Crystal	Symmetry	Functional	Plasma energy ħω_p [eV]
Hf8AgN2	C2/m	ML-r²SCAN+rVV10	2.36